{"compound": "triclinic K8Ag8YBi7I40(102)", "space_group": "P-1", "method": "ML-DFT (r2SCAN)", "ionization potential [eV]": 5.96}
{"compound": "monoclinic barium neodymium gallium oxide (BaNd2Ga2O7)", "space_group": "P21/c", "system": "(001) slab", "method": "ML-DFT (r2SCAN)", "remark": "4f levels left out", "ionization potential [eV]": 5.26}
{"compound": "tetragonal silver beryllium gallium selenide (AgBe2GaSe4)", "space_group": "I-42m", "system": "(103) slab", "method": "ML-r2SCAN+rVV10", "ionization potential [eV]": 5.83}
{"compound": "tetragonal Hg2SnN2I2(001)", "space_group": "P-4m2", "method": "ML-r2SCAN+rVV10", "ionization potential [eV]": 5.92}
{"compound": "Tl3GdI6", "space_group": "P21/c", "system": "(011) surface", "method": "ML-DFT (r2SCAN)", "ionization potential [eV]": 6.19}
{"compound": "tetragonal titanium fluoride (TiF4)", "space_group": "I4/mmm", "system": "(101) slab", "method": "ML-r2SCAN+rVV10", "ionization potential [eV]": 10.27}
{"compound": "tetragonal In2GeSe(110)", "space_group": "I-42d", "method": "ML-r2SCAN+rVV10", "ionization potential [eV]": 4.97}
{"compound": "monoclinic calcium bismuth oxide (Ca4Bi2O9)", "space_group": "P21/c", "system": "(001) slab", "method": "ML-DFT (r2SCAN)", "ionization potential [eV]": 5.06}
{"compound": "triclinic lithium lead neptunium chloride (Li2PbNpCl8)", "space_group": "P-1", "system": "(100) slab", "method": "ML-r2SCAN+rVV10", "ionization potential [eV]": 7.11}
{"compound": "monoclinic magnesium mercury sulfide (Mg2HgS3)", "space_group": "Cc", "system": "(010) slab", "method": "ML-r2SCAN+rVV10", "ionization potential [eV]": 6.53}
{"compound": "monoclinic Ta4Ti6Nb2Pt3O34(310)", "space_group": "Pm", "method": "ML-DFT (r2SCAN)", "ionization potential [eV]": 6.81}
{"compound": "rhombohedral RbK2NaIn4O8(02-21)", "space_group": "R-3m", "method": "ML-r2SCAN+U", "ionization potential [eV]": 4.19}
{"compound": "rhombohedral lanthanum aluminum oxide (LaAlO3)", "space_group": "R3c", "system": "(11-20) slab", "method": "ML-DFT (r2SCAN)", "ionization potential [eV]": 6.49}
{"compound": "orthorhombic lanthanum gold selenide (LaAuSe2)", "space_group": "Pbcm", "system": "(010) slab", "method": "ML-r2SCAN+rVV10", "ionization potential [eV]": 5.81}
{"compound": "monoclinic Rb2BaSiO4(001)", "space_group": "C2/m", "method": "ML-DFT (r2SCAN)", "ionization potential [eV]": 3.14}
{"compound": "Rb2SrV2O8", "space_group": "R-3m", "system": "(0001) surface", "method": "ML-DFT (r2SCAN)", "ionization potential [eV]": 4.78}
{"compound": "monoclinic cesium silver cadmium arsenide (Cs2Ag2CdAs2)", "space_group": "C2/m", "system": "(010) slab", "method": "ML-r2SCAN+rVV10", "ionization potential [eV]": 3.51}
{"compound": "cubic cadmium aluminum oxide (Cd4Al6O13)", "space_group": "I-43m", "system": "(110) slab", "method": "ML-r2SCAN+rVV10", "ionization potential [eV]": 6.27}
{"compound": "hexagonal zinc gallium molybdenum oxide (Zn2GaMoO5)", "space_group": "P63/mmc", "system": "(0001) slab", "method": "ML-DFT (r2SCAN)", "ionization potential [eV]": 4.29}
{"compound": "monoclinic Cs2Ba5SiGeAs4(110)", "space_group": "Pm", "method": "ML-DFT (r2SCAN)", "ionization potential [eV]": 2.26}
{"compound": "orthorhombic calcium tantalum sulfide (CaTa2S4)", "space_group": "Pnnm", "system": "(101) slab", "method": "ML-DFT (r2SCAN)", "ionization potential [eV]": 4.01}
{"compound": "NbO2Br", "space_group": "P4/n", "system": "(001) surface", "method": "ML-DFT (r2SCAN)", "ionization potential [eV]": 7.60}
{"compound": "rhombohedral HfGeBr6(3-2-18)", "space_group": "R3", "method": "ML-DFT (r2SCAN)", "ionization potential [eV]": 6.95}
{"compound": "tetragonal DyPS4(110)", "space_group": "I41/acd", "method": "ML-r2SCAN+D4", "remark": "4f levels left out", "ionization potential [eV]": 6.52}
{"compound": "cubic calcium titanium oxide (Ca6TiO8)", "space_group": "P4332", "system": "(100) slab", "method": "ML-DFT (r2SCAN)", "ionization potential [eV]": 4.43}
{"compound": "tetragonal Ge2TeS3(110)", "space_group": "I-4", "method": "ML-r2SCAN+rVV10", "ionization potential [eV]": 5.88}
{"compound": "ZnSiSb2", "space_group": "I-42d", "system": "(001) surface", "method": "ML-DFT (r2SCAN)", "ionization potential [eV]": 4.83}
{"compound": "monoclinic barium bismuth telluride (Ba6Bi2Te3)", "space_group": "C2/m", "system": "(110) slab", "method": "ML-r2SCAN+rVV10", "ionization potential [eV]": 3.31}
{"compound": "tetragonal iron vanadium oxide (FeVO4)", "space_group": "I41md", "system": "(100) slab", "method": "ML-DFT (r2SCAN)", "ionization potential [eV]": 7.11}
{"compound": "TlNdSe2", "space_group": "R-3m", "system": "(01-12) surface", "method": "ML-r2SCAN+rVV10", "remark": "4f levels left out", "ionization potential [eV]": 5.13}
{"compound": "orthorhombic Ga5AsP4(100)", "space_group": "Cmc21", "method": "ML-r2SCAN+rVV10", "ionization potential [eV]": 5.54}
{"compound": "orthorhombic magnesium mercury sulfide (MgHg2S3)", "space_group": "Imm2", "system": "(101) slab", "method": "ML-r2SCAN+rVV10", "ionization potential [eV]": 6.18}